In$_{2}$AsP(110) with a ScRu overlayer; ML-r2SCAN with HSE06 band edges (remark: this method failed a lab check); hole injection barrier 0.92 eV